Estimated by a model fitted to DFT

ML-HSE gives a defect pair of an yttrium-on-aluminum substitution and a vanadium interstitial in sapphire (Al2O3) an association energy (isolated defects minus complex) for (Y_Al–vanadium_i)[+1] formed from Y_Al[0] + vanadium_i[+1] of 0.36 eV. estimated HSE predicts that the iron–titanium complex (Fe_Hf–Ti_Zr) in monoclinic HfZrO4 [Pc] (an ordered alloy) has an association energy (isolated defects minus complex) for (Fe_Hf–Ti_Zr)[-4] formed from Fe_Hf[-2] + Ti_Zr[-2] of -0.4 eV. ML-predicted HSE predicts that Ag on Hf's site next to interstitial vanadium (V, which isn't a vacancy) in HfO2 [Pca21] has an association energy (isolated defects minus complex) for (Ag_Hf–vanadium_i)[0] formed from Ag_Hf[-3] + vanadium_i[+3] of 2.86 eV. ML-predicted HSE predicts that the manganese–oxygen complex (Mn_i–O_i) in 4H-SiC has an association energy (isolated defects minus complex) for (Mn_i–O_i)[+2] formed from Mn_i[+2] + O_i[0] of 1.41 eV. ML-predicted HSE gives the carbon–tin complex (C_O–Sn_Ge) in rutile GeO2 [P42/mnm] an association energy (isolated defects minus complex) for (C_O–Sn_Ge)[0] formed from C_O[0] + Sn_Ge[0] of 0.14 eV. estimated HSE predicts that the yttrium–carbon complex (Y_Ga–C_i) in hexagonal GaN has an association energy (isolated defects minus complex) for (Y_Ga–C_i)[-1] formed from Y_Ga[0] + C_i[-1] of 0.53 eV. ML-predicted HSE gives the antimony–antimony complex (Sb_Al–Sb_Al) in wurtzite AlN an association energy (isolated defects minus complex) for (Sb_Al–Sb_Al)[0] formed from Sb_Al[0] + Sb_Al[0] of 0.65 eV. surrogate HSE predicts that the magnesium–silicon complex (Mg_Y–Si_O) in cubic Y2O3 has an association energy (isolated defects minus complex) for (Mg_Y–Si_O)[-1] formed from Mg_Y[-1] + Si_O[0] of 0.94 eV. ML-HSE predicts that a defect pair of a nitrogen substitutional and a vanadium interstitial in cubic C [Fd-3m] has an association energy (isolated defects minus complex) for (N_C–vanadium_i)[+1] formed from N_C[0] + vanadium_i[+1] of 3.05 eV. surrogate HSE gives the iodine–silicon complex (I_O–Si_O) in cubic Cu2O [Pn-3m] an association energy (isolated defects minus complex) for (I_O–Si_O)[+1] formed from I_O[+1] + Si_O[0] of 0.35 eV. ML-HSE predicts that Li on Ga's site next to Sr on Ga's site in β-Ga2O3 [C2/m] has an association energy (isolated defects minus complex) for EF at the CBM of -0.6 eV. ML-estimated HSE predicts that the tellurium–fluorine complex (Te_Ge–F_i) in diamond-cubic Ge [Fd-3m] has an association energy (isolated defects minus complex) for neutral pair from neutral constituents of 1.54 eV. estimated HSE gives the silver–gallium complex (Ag_Si–Ga_Si) in Si-I an association energy (isolated defects minus complex) for (Ag_Si–Ga_Si)[0] formed from Ag_Si[+1] + Ga_Si[-1] of 1.16 eV. ML-estimated HSE predicts that the vacancy–cobalt complex (V_Si–Co_i) in sinoite (Si2N2O) has an association energy (isolated defects minus complex) for EF at the CBM of 1.68 eV. ML-HSE predicts that the hafnium–tungsten complex (Hf_Zr–W_Zr) in monoclinic ZrO2 [P21/c] has an association energy (isolated defects minus complex) for (Hf_Zr–W_Zr)[+1] formed from Hf_Zr[0] + W_Zr[+1] of 0.03 eV. ML-HSE predicts that Mo on B's site next to a vacancy of B in h-BN [P63/mmc] has an association energy (isolated defects minus complex) for neutral pair from neutral constituents of 5.24 eV. ML-estimated HSE predicts that the lithium–iron complex (Li_Zn–Fe_i) in monoclinic InGaZnO4 [P2/m] (an ordered alloy) has an association energy (isolated defects minus complex) for (Li_Zn–Fe_i)[+3] formed from Li_Zn[0] + Fe_i[+3] of 1.81 eV. ML-HSE gives the tin–tantalum complex (Sn_In–Ta_In) in bixbyite In2O3 an association energy (isolated defects minus complex) for EF at the CBM of -0.63 eV. estimated HSE predicts that the lithium–antimony complex (Li_Sn–Sb_Sn) in rutile SnO2 [P42/mnm] has an association energy (isolated defects minus complex) for EF at the VBM of -0.01 eV. estimated HSE predicts that the indium–zirconium complex (In_P–Zr_In) in zinc-blende InP has an association energy (isolated defects minus complex) for (In_P–Zr_In)[+1] formed from In_P[0] + Zr_In[+1] of 0.35 eV. estimated HSE gives the carbon–iron complex (C_As–Fe_i) in zinc-blende GaAs [F-43m] an association energy (isolated defects minus complex) for (C_As–Fe_i)[0] formed from C_As[-1] + Fe_i[+1] of 0.52 eV. ML-predicted HSE predicts that B on Si's site next to Na on Si's site in β-Si3N4 [P63/m] has an association energy (isolated defects minus complex) for neutral pair from neutral constituents of 1.48 eV. ML-predicted HSE gives the hafnium–hafnium complex (Hf_Al–Hf_Al) in zinc-blende AlAs an association energy (isolated defects minus complex) for (Hf_Al–Hf_Al)[+1] formed from Hf_Al[0] + Hf_Al[+1] of 0.22 eV. surrogate HSE predicts that Re on W's site next to Ti on W's site in 2H-WSe2 [P63/mmc] has an association energy (isolated defects minus complex) for (Re_W–Ti_W)[0] formed from Re_W[+1] + Ti_W[-1] of 0.44 eV. surrogate HSE predicts that Al on Mg's site next to interstitial F in MgO [Fm-3m] has an association energy (isolated defects minus complex) for EF at the VBM of -0.33 eV. ML-predicted HSE predicts that Ga on Si's site next to Na on Si's site in α-quartz SiO2 [P3221] has an association energy (isolated defects minus complex) for neutral pair from neutral constituents of 2.12 eV.